Surrogate-model predictions

## HfZrO4 (Pc), Ag on Zr's site next to Na on Hf's site, an ordered alloy
ML-predicted HSE06 results
remark: shallow levels aren't counted
ε(3-/4-) − Ev: 1.95 eV

## HfO2 (Pca21), Zr on Hf's site next to interstitial Hf
ML-predicted HSE06 results
remark: shallow levels aren't counted
ε(4+/3+) − Ev: 3.71 eV